Estimates, from a fitted model

ML-estimated band gap E_g [eV]:
Ba2CoAg2(SeS)2 is 1.4
Li2ZnSi0.4Sn0.6S4 is 3.0
Ba6MgIn3Sb5O24 is 3.6
Na2TbAgGe2S7 is 2.6
SrYHf4N7 is 2.2
rubidium zirconium oxide (Rb4ZrO4) is 3.9
cesium lead tin iodide (CsPb0.87Sn0.13I3) [Pnma, No. 62] is 1.6
TlGaO2 is 3.2